Crystal	Symmetry	Functional	Estimated electronic band gap [eV]
monoclinic calcium gallate	P2₁/m	ML-HSE06	5.21
monoclinic Li₄HfTiO₆	C2	ML-GW (G₀W₀@r²SCAN)	5.81
C8H6ClN3O2	P-1	ML-HSE06	3.43
rhombohedral Ag₂SeBr₆	R3̄	ML-HSE06	2.67
monoclinic NiScAlS₄	P2/c	ML-HSE06	2.13
triclinic Ni₂Mn₃Ti(PO₄)₆	P1	ML-HSE06	1.94
cubic Al₄SbP₃	P4̄3m	ML-HSE06	1.31
monoclinic CaMg₃Al₈Si₄P₁₆	Cm	ML-G0W0 with spin-orbit coupling	2.37